Predictions of a model fitted to DFT for real and hypothetical materials (not calculations)

In0.3125Ga0.6875As0.4375P0.5625/InP on InP(110) | ML-HSE06 + SOC (remark: this method failed a lab check) | valence-band offset (first layer minus the second layer): 0.4 eV
GaHg<sub>2</sub>AgS<sub>4</sub> (I-42m, no. 121), praseodymium-on-silver substitution, in the growth regime where the defect forms most readily | ML-r2SCAN with HSE06 band edges (remark: further charges may be stable) | formation energy with the Fermi level at midgap: 0.7 eV